These calculated values have been blurred a little, so none is exact.

The approximate HSE06 data give the metastable transition level above valence band (+1/0) for an oxygen divacancy in α-quartz germanium dioxide as about 2.37 eV.
Within approximate r2SCAN, the metastable transition level above valence band (-1/-2) for Al substituting for Zr adjacent to Al substituting for Zr in monoclinic zirconia (P21/c, No. 14) comes to about 0.28 eV.
Approximate HSE06 predicts the metastable transition level above valence band (+1/0) for N substituting for O in cassiterite (tin dioxide) to be -0.21 eV.
We consider Mg substituting for Hf adjacent to N substituting for O in monoclinic hafnium oxide, for which the approximate r2SCAN metastable transition level above valence band (-1/-2) is 1.95 eV.
Density functional theory with approximate r2SCAN puts the metastable transition level above valence band (+6/+5) for As substituting for Ge adjacent to N substituting for O in argutite (germanium dioxide) (remark: As_Ge–N_O(+6) may not be converged; the host may rearrange around As_Ge–N_O(+6)) at about -0.9 eV.
Question: For Ge on In's site next to N on O's site in bixbyite In2O3 (Ia-3), what is the metastable transition level above valence band (+1/0) in approximate r2SCAN? Answer: about 0.8 eV.
In the approximate HSE06 description of F substituting for O in zircon-type hafnium silicate (remark: the host may rearrange around F_O(-1)), the metastable transition level above valence band (0/-1) is about 5.1 eV.
